Estimates from a network trained on simulations for real and hypothetical materials (not first-principles results):

FrAuNpSe₃ (Cmcm, No. 63) by ML-HSE06 hybrid DFT -> estimated band gap 1.6 eV
Rb₂K₂PbSiF₁₂ (R-3m, No. 166) by ML-GW (G0W0 from r2SCAN) -> estimated band gap 8.2 eV
Li₆Mn₂ON₂S (P4bm, No. 100) by ML-G0W0 with spin-orbit coupling -> estimated band gap 2.3 eV
Mg₅TaN₅ (Pbcm, No. 57) by ML-HSE06 hybrid DFT -> estimated band gap 2.8 eV
BiTaSi2O8 (I-4m2) by ML-HSE06 hybrid DFT -> estimated band gap 4.6 eV
Li2Mn(SO4)F3 (Pbcn) by ML-HSE06 hybrid DFT -> estimated band gap 3.5 eV
PbMo₃O₈ (P3m1, No. 156) by ML-HSE06 hybrid DFT -> estimated band gap 2.3 eV
La₂C₂S (C2/c, No. 15) by ML-HSE06 hybrid DFT -> estimated band gap 0.0 eV
Ba₂AsCu₃O₆ (F-43m, No. 216) by ML-HSE06 hybrid DFT -> estimated band gap 1.7 eV
C₉H₁₅NO₈ (P2₁, No. 4) by ML-DD-r2SCANH with spin-orbit coupling -> estimated band gap 8.3 eV
LiMgCr₃VO₈ (R3m, No. 160) by ML-HSE06 hybrid DFT -> estimated band gap 2.9 eV
CdIn₄As₄S (R3m, No. 160) by ML-HSE06 hybrid DFT -> estimated band gap 0.5 eV